Surrogate-model predictions

| Crystal | Space group | System | Theory | Remark | Result |
|---|---|---|---|---|---|
| orthorhombic Si2N2O | - | Al on the Si sublattice directly beside the W_Si substitutional defect | ML-predicted HSE06 | - | binding energy of the complex formed via Al_Si(-1) + W_Si(-1) → Al_Si–W_Si(-2) -0.55 eV |
| tetragonal SrTiO3 | - | complex of barium in place of one strontium atom and a Zr_Ti substitution | estimated HSE06 | - | neutral complex dissociation energy -0.22 eV |
| zinc-blende GaSb | - | nearest-neighbour pair of one N atom in place of a host Sb atom and the Fe interstitial | ML-HSE06 | - | association energy for N_Sb(0) + Fe_i(0) → N_Sb–Fe_i(0) 0.17 eV |
| bixbyite In2O3 | - | nearest-neighbor pair of S in place of one O atom and a Ca atom occupying an In site | ML-estimated HSE06 | shallow levels aren't counted | +3/+1 level, VBM-referenced 1.34 eV |
| low quartz (SiO2) | - | Sc_Si-V_Si pair | ML-estimated HSE06 | - | complex binding energy with E_F at the conduction band's bottom -1.42 eV |
| HfZrO4 | Pc | Cr(i), q = +3, ordered ferroelectric | ML-HSE06 | - | migration barrier 2.73 eV |
| BN | F-43m | first-neighbour pair formed by the H interstitial and F substituting for N | ML-predicted HSE06 | - | defect-pair binding energy for F_N(0) + H_i(-1) → F_N–H_i(-1) 1.95 eV |
| zinc-blende CdTe | - | one Li atom in place of a host Cd atom directly beside interstitial Fe | ML-predicted HSE06 | - | charge-conserving binding energy for Li_Cd(-1) + Fe_i(0) → Li_Cd–Fe_i(-1) 0.14 eV |
| polar orthorhombic HfO2 | - | S replacing an O atom next to a Be_i interstitial | surrogate HSE06 | shallow levels aren't counted | transition level above valence band (+2/0) 4.27 eV |
| rutile SnO2 | - | Cr atom at an interstitial site beside a S atom occupying an O site | ML-predicted HSE06 | - | binding energy, neutral complex from neutral partners 0.32 eV |
| wurtzite GaN | - | Sn on Ga's site next to interstitial N | ML-estimated HSE06 | - | energy lowering upon pairing, Sn_Ga(+1) + N_i(0) → Sn_Ga–N_i(+1) -0.13 eV |
| HfSiO4 | I41/amd | substitutional Nb on the Hf sublattice beside F in place of one O atom | ML-estimated HSE06 | shallow levels aren't counted | thermodynamic +2/+1 level above the valence band 3.24 eV |
| 2H-WSe2 | P63/mmc | Cl at a site normally held by Se and one Lu atom in place of a host W atom side by side | ML-estimated HSE06 | - | pair binding energy for a Fermi level at the valence band's top 0.86 eV |
| 4H-SiC | P63mc | Mg_Si-Ru_Si complex | ML-predicted HSE06 | - | neutral binding energy 2.76 eV |
| monoclinic ZrO2 | - | nearest-neighbor pair of Na replacing a Zr atom and substitutional Hf on the Zr sublattice | ML-predicted HSE06 | shallow levels aren't counted | transition level above valence band (-1/-3) 1.63 eV |
| wurtzite AlN | - | +4 state of Te on the N site paired with a N vacancy | ML-HSE06 | - | long-range migration barrier 3.48 eV |
| AlAs | F-43m | migration of interstitial antimony, zinc-blende, charge +1 | surrogate r2SCAN | - | energy barrier for diffusion (excluding formation) 1.07 eV |
| diamond-cubic Ge | Fd-3m | Pd on Ge's site next to Zn on Ge's site | ML-HSE06 | shallow levels aren't counted | CBM-referenced depth of ε(-1/-2) 0.19 eV |
| α-alumina | - | carbon on the oxygen site paired with a vanadium interstitial defect | estimated HSE06 | - | pair binding energy ((C$_{\mathrm{O}}$-vanadium$_{\mathrm{i}}$)$^{0}$ formed from C$_{\mathrm{O}}^{-}$ + vanadium$_{\mathrm{i}}^{+}$, energy released on pairing) 2.78 eV |
| wurtzite ZnO | - | tin at a zinc site next to substitutional yttrium on the zinc sublattice | ML-HSE06 | shallow levels aren't counted | ε(+3/+2) measured down from the conduction band edge 0.58 eV |
| β-Si3N4 | - | Hf on Si's site next to Sn on Si's site | ML-HSE06 | - | binding energy associated with Hf_Si(0) + Sn_Si(-2) → Hf_Si–Sn_Si(-2) 0.48 eV |
| cubic Sc2O3 | Ia-3 | first-neighbour pair formed by substitutional Sn on the Sc site and Y at a site normally held by Sc | ML-HSE06 | - | charge-neutral pair binding energy 0.07 eV |
| hexagonal La2O3 | P-3m1 | P atom occupying a La site paired with a Cu interstitial | surrogate HSE06 | - | complex binding energy, P_La(+2) + Cu_i(+2) → P_La–Cu_i(+4) 0.3 eV |
| MgO | Fm-3m | substitutional Lu on the Mg site adjacent to the Zr_Mg substitutional defect | ML-estimated HSE06 | - | binding energy (positive if they attract) (Lu_Mg(0) + Zr_Mg(0) + e⁻ → Lu_Mg–Zr_Mg(-1)) 0.95 eV |